crystal & symmetry & system & method & valence band maximum below the vacuum level [eV] \\
\hline
Li3C2Br & Cm & (010) surface & ML-r²SCAN+D4 & 5.77 \\
BaO & P63/mmc & (10-10) surface & ML-DFT (r2SCAN) & 2.67 \\
CuCd$_{2}$AlS$_{4}$(102) surface & I$\bar{4}$2m, tetragonal & - & ML-DFT (r2SCAN) & 5.47 \\
SnSNH(100) surface & Pnma, orthorhombic & - & ML-r²SCAN+rVV10 & 5.81 \\
SrMgGeO$_{4}$(010) surface & Pnma, orthorhombic & - & ML-DFT (r2SCAN) & 5.11 \\
CaLaCoNbO6 & Pc & (010) surface & ML-DFT (r2SCAN) & 4.92 \\
Y$_{3}$Mg$_{3}$P$_{5}$(11$\bar{2}$2) surface & P6$_{3}$/mmc, hexagonal & - & ML-DFT (r2SCAN) & 4.18 \\
C$_{16}$H$_{24}$MgN$_{2}$O$_{8}$(121) surface & P$\bar{1}$, triclinic & - & ML-r²SCAN+rVV10 & 5.77 \\